| compound | symmetry | case | theory | remark | result |
|---|---|---|---|---|---|
| Ag(110) on hexagonal MoTe2(0001) | - | - | ML-r²SCAN+rVV10 with HSE06 band edges | this method failed a lab check | n-type Schottky barrier 0.28 eV |
| Ba7Nb3O15 | P1 | (2-10) surface | an ML model of the study of adsorption in HSE06 (starting from r²SCAN's structures) | - | HSE06 ΔE_ads(H) -2.63 eV |